Estimates for ideal, clean interfaces

B32 LiGa(100) on a β-Co(111) substrate was studied in surrogate r2SCAN+rVV10, where its work of separation equals 2.5 J/m².
Within surrogate r2SCAN+rVV10, NaF(001) (rock salt type) with a Pb(111) overlayer (remark: this method failed a lab check: a work of adhesion's change between two substrates) is found to have a work of separation of 0.2 J/m².
rhombohedral PdCoO<sub>2</sub>(0001) on a monoclinic ZrS<sub>3</sub>(001) substrate was studied in surrogate r2SCAN+rVV10 (remark: this method failed a lab check: work of separation), where its work of separation equals 2.4 J/m².
Within surrogate r2SCAN+rVV10, hexagonal Ru<sub>7</sub>B<sub>3</sub>(0001) on a WC-type ZrTe(10-11) substrate is found to have a work of separation of 3.8 J/m².
sulvanite-type Cu<sub>3</sub>TaTe<sub>4</sub>(100) on a tetragonal SnF<sub>4</sub>(001) substrate was studied in surrogate r2SCAN+rVV10, where its work of separation equals 0.4 J/m².
Within surrogate r2SCAN+rVV10, body-centered cubic Na(100) on a rhombohedral ZrCl<sub>2</sub>(0001) substrate (remark: this method failed a lab check: work of separation) is found to have a work of separation of 0.2 J/m².
cubic LaPt<sub>2</sub>(110) on a cubic SrTl(110) substrate was studied in surrogate r2SCAN+rVV10, where its work of separation equals 2.1 J/m².
Within surrogate r2SCAN+rVV10, monoclinic CuAl(001) on a tetragonal Co<sub>2</sub>B(101) substrate is found to have a work of separation of 3.9 J/m².
Within surrogate r2SCAN+rVV10, cubic Ba<sub>3</sub>SnO(100) on a CsCl-type ErMg(110) substrate is found to have a work of separation of 1.4 J/m².
bct In(001) on a monoclinic Ni<sub>3</sub>Sn<sub>4</sub>(20-1) substrate was studied in surrogate r2SCAN+rVV10, where its work of separation equals 1.8 J/m².
Within surrogate r2SCAN+rVV10, I4/mcm Mo5Si3(110) on I-42d CdSnP2(110) (remark: this method failed a lab check: work of separation) is found to have a work of separation of 2.6 J/m².
Within surrogate r2SCAN+rVV10, hexagonal Pt<sub>2</sub>B(0001) on an orthorhombic BaAg<sub>2</sub>(121) substrate is found to have a work of separation of 2.4 J/m².
Within surrogate r2SCAN+rVV10, Cmcm CaAg(001) on Fm-3m ZrB12(100) is found to have a work of separation of 2.3 J/m².
tetragonal BiOCl(001) on a trigonal CaMg<sub>2</sub>Sb<sub>2</sub>(0001) substrate was studied in surrogate r2SCAN+rVV10, where its work of separation equals 0.5 J/m².
tetragonal CuAu(101) on a high-temperature BaGeO<sub>3</sub>(001) substrate was studied in surrogate r2SCAN+rVV10 (remark: this method failed a lab check: work of separation), where its work of separation equals 0.9 J/m².
cubic Nb<sub>3</sub>Pt(100) on a cubic LaN(100) substrate was studied in surrogate r2SCAN+rVV10 (remark: this method failed a lab check: work of separation), where its work of separation equals 2.5 J/m².
trigonal BaSb<sub>2</sub>O<sub>6</sub>(10-12) on a tetragonal Sr<sub>2</sub>TiO<sub>4</sub>(001) substrate was studied in surrogate r2SCAN+rVV10, where its work of separation equals 1.2 J/m².
Within surrogate r2SCAN+rVV10, orthorhombic Zn<sub>2</sub>SnO<sub>4</sub>(010) [spinel (110)] on a cuprite Cu<sub>2</sub>O(110) substrate is found to have a work of separation of 1.6 J/m².
H-phase Ti<sub>2</sub>AlN(0001) on a tetragonal MoSi<sub>2</sub>(110) substrate was studied in surrogate r2SCAN+rVV10, where its work of separation equals 5.1 J/m².
Within surrogate r2SCAN+rVV10, cubic Li<sub>2</sub>Te(111) on a B3 BeTe(110) substrate is found to have a work of separation of 0.3 J/m².
Within surrogate r2SCAN+rVV10, Pbca ZnAs(010) on R-3m RbLaO2(10-14) is found to have a work of separation of 0.8 J/m².
tetragonal CuBSe<sub>2</sub>(110) on an orthorhombic inverse perovskite Sr<sub>3</sub>SiO(100) substrate was studied in surrogate r2SCAN+rVV10, where its work of separation equals 1.3 J/m².
hexagonal TaS<sub>2</sub>(0001) on a hexagonal ScB<sub>2</sub>(11-20) substrate was studied in surrogate r2SCAN+rVV10, where its work of separation equals 1.7 J/m².
hexagonal Nb<sub>3</sub>S<sub>4</sub>(10-10) on a hexagonal Ti<sub>2</sub>InN(0001) substrate was studied in surrogate r2SCAN+rVV10, where its work of separation equals 3 J/m².
P21/c BaO2H2(001) on R-3m RbLaO2(0001) was studied in surrogate r2SCAN+rVV10, where its work of separation equals 0.5 J/m².
monoclinic MgV<sub>2</sub>O<sub>6</sub>(001) on a cubic CeO<sub>2</sub>(111) substrate was studied in surrogate r2SCAN+rVV10, where its work of separation equals 0.7 J/m².
Within surrogate r2SCAN+rVV10, α-Ga(111) on a B2 LiTl(110) substrate is found to have a work of separation of 1.3 J/m².
body-centered cubic Nb(110) on a tetragonal Sr<sub>4</sub>P<sub>2</sub>O(110) substrate was studied in surrogate r2SCAN+rVV10 (remark: this method failed a lab check: work of separation), where its work of separation equals 1.1 J/m².
Within surrogate r2SCAN+rVV10, I-42m V3S(110) on F-43m ScAuSn(110) (remark: this method failed a lab check: work of separation) is found to have a work of separation of 2.4 J/m².
Within surrogate r2SCAN+rVV10, B2 PrCd(100) on a monoclinic Cu<sub>6</sub>Sn<sub>5</sub>(001) substrate is found to have a work of separation of 2.5 J/m².
Pm-3m Ti3AlN(110) on Fm-3m Ba2MgWO6(110) was studied in surrogate r2SCAN+rVV10 (remark: this method failed a lab check: work of separation), where its work of separation equals 2.6 J/m².
orthorhombic Ca<sub>2</sub>SnO<sub>4</sub>(010) on a cubic BAs(111)B substrate was studied in surrogate r2SCAN+rVV10, where its work of separation equals 2.8 J/m².